Learned estimates of DFT results for known or invented materials

With ML-r2SCAN with HSE06's shift, we obtain for amorphous Al71Ni29 oxide (remark: a learned potential made the glass; this method failed a lab check) an estimated optical band gap (Tauc) of 4.57 eV.

With ML-B3LYP, we obtain for BaSr10Zr7O25 (space group No. 2) (remark: without LO-TO splitting) a maximum zone-center phonon frequency (no LO-TO splitting) of 767 cm⁻¹.

Calculations on the interface of AlP0.125As0.875 with Si0.875Ge0.09375Sn0.03125 on a (001) GaAs substrate with ML-HSE06 + spin-orbit coupling (remark: this method failed a lab check) yield a conduction band offset ΔEc (positive if lower in AlAs0.875P0.125) of -0.43 eV.

Calculations on the interface of In0.75Al0.25As0.125Sb0.875 with Al0.5625Ga0.4375Sb on a (001) CdTe substrate with ML-HSE06 + spin-orbit coupling (remark: this method failed a lab check) yield a conduction band offset ΔEc (positive if lower in In0.75Al0.25As0.125Sb0.875) of 0.41 eV.

With ML-r²SCAN, we obtain for MoZn4Cr (space group No. 123) an estimated band-gap energy of 0.00 eV.

With ML-r2SCAN+rVV10 on a learned potential's paths, we obtain for In migration by the interstitial mechanism in PbSn3In4 (space group Pm-3m) (path: the easiest) a migration barrier of 0.13 eV.

With ML-r2SCAN+rVV10, we obtain for Cs2Na4Zn2O5 (space group No. 136) a shear modulus G of 23.3 GPa.

With ML-r2SCAN+rVV10 with HSE06 band edges, we obtain for K on Ba's site in BaTe (space group Fm-3m) (remark: further charges may be stable) a trap level Et − Ev (-1/0) of 0.18 eV.

With ML-r2SCAN, quasi-harmonic to first order, we obtain for Gd2NH3 (space group No. 122) a mean linear thermal expansion coefficient at room temperature from r2SCAN of 11.2 ×10⁻⁶ K⁻¹.

Calculations on glassy niobium hafnium silicon yttrium oxide (Hf/(Nb+Hf+Si+Y) = 0.36, Si/(Nb+Hf+Si+Y) = 0.19, Y/(Nb+Hf+Si+Y) = 0.09) with ML-r2SCAN with HSE06's shift (remark: a learned potential made the glass; this method failed a lab check) yield an estimated optical band gap (Tauc) of 4.47 eV.

With ML-r2SCAN with HSE06 band edges, we obtain for the GdB6/SiGe(100) contact (remark: this method failed a lab check; 4f levels left out) a Schottky barrier to the conduction band of 0.53 eV.

Calculations on Cu(111)/Y2Si2O7(110) with ML-r2SCAN+rVV10 with HSE06 band edges yield a Schottky barrier to the conduction band of 2.59 eV.

Calculations on the Td-WTe2/monolayer MoSi2N4 junction with ML-r2SCAN+rVV10 with HSE06 band edges (remark: this method failed a lab check) yield a Schottky barrier to the conduction band of 0.95 eV.

Calculations on CsCeAlS4 (space group No. 11) with ML-r2SCAN+rVV10 yield a CBM effective mass of 28 m_0.

Calculations on the Os(0001)/monolayer WS2 junction with ML-r2SCAN+rVV10 yield a work of adhesion W_adh for rigid separation of 1.35 J/m^2.

Calculations on the (100) surface of Ni4Pd13Sn3 (space group No. 99) with ML-r²SCAN yield a work function Φ of 4.60 eV.

With ML-HSE, we obtain for MnSe (space group No. 84) a high-frequency dielectric constant of 5.07.

Calculations on YHf31C32 (space group No. 221) with ML-r²SCAN yield a compression modulus of 244 GPa.

Calculations on Ti21Ga9GePt4 (space group No. 12) with ML-r²SCAN yield a shear modulus G of 76 GPa.

Calculations on the (10-11) surface of CdSn2As2 (space group R-3m) with ML-r2SCAN+rVV10 yield a work function Φ of 4.47 eV.

Calculations on glassy S-Te-Si (29 at.% Te and 27 at.% Si, balance S) with an ML model of a learned potential yield a mass per unit volume of 2.78 g cm⁻³.

Calculations on Sr4Zn6Ru5O20 (space group No. 15) with ML-HSE yield a high-frequency dielectric constant of 5.22.

With ML-r²SCAN, we obtain for Cd3Ta/a-HfO2 (remark: a learned potential made the glass) a work of adhesion Wad for rigid separation of 0.85 J/m^2.

With ML-r2SCAN+rVV10, we obtain for the Ta2CuS6 bilayer (remark: this method failed a lab check) a W_sep of 0.340 J/m^2.